Approximate values from a learned model for possibly hypothetical materials.

According to an ML model of a dielectric-dependent hybrid + spin-orbit coupling, the β-Al₀.₅In₀.₂₅Ga₁.₂₅O₃/β-Al₁.₂₅In₀.₂₅Ga₀.₅O₃ heterojunction on a (001) β-Al₀.₇₅Ga₁.₂₅O₃ substrate (remark: this method failed a lab check) has a valence band step from β-Al₁.₂₅In₀.₂₅Ga₀.₅O₃ to β-Al₀.₅In₀.₂₅Ga₁.₂₅O₃ of 0.3 eV.

At the ML-r2SCAN+rVV10 with HSE06 band edges level, the Pnma TlAgTe(001)/R3̄m TlSbTe₂(101̄1) heterojunction shows a valence band step from TlSbTe₂ to TlAgTe of -0.3 eV.

At the ML-r²SCAN level, intermetallic HfTa₂ in P6₃/mmc shows a K_0 of 161 GPa.

At the ML-r2SCAN+rVV10 level, BaSr2MnS4 in Cmcm shows a CBM effective mass of 0.6 m_e.

At the ML-r2SCAN+rVV10 with HSE06 band edges level, Cmcm HfGe2(010) on Fd-3m Gd2Ti2O7(100) (remark: this method failed a lab check; 4f levels left out) shows an n-type Schottky barrier of 0.5 eV.

At the ML-r2SCAN+rVV10 level, Ba₆AsN₂F₃ in C2/c shows a hole effective mass m_h* of 3.1 m_e.

According to ML-r²SCAN, K₃Sr₂CaLa₂V₅O₂₀ in R3m has a low-frequency dielectric constant of 15.

At the ML model of the study of a defect (r2SCAN, against HSE06's band edges) level, a vanadium-on-Ti substitution in Rb₃Na₃Ti₂SiO₉ in Cc (remark: further charges may be stable) shows a formation energy of the defect with the Fermi level at mid-gap, under growth conditions that favour it of -0.6 eV.